orthorhombic CaRh4Sn2 [No. 65] | ML-r²SCAN | reflectance at a wavelength of 650 nm: 59.3 %
tetragonal B7Al2Cu [No. 139] | ML-r²SCAN | Fermi-level density of states: 0.138 per eV per atom
Ca2Zr7Cu10Pd [R-3m] | ML-r²SCAN | optical dielectric constant (real part, 633 nm): -3.1
triclinic Ba2Ho9Mn3Fe3Sn3S29 [No. 2], 300 K | ML-r²SCAN | cutoff frequency for 90% of the phonon heat transport: 87 1/cm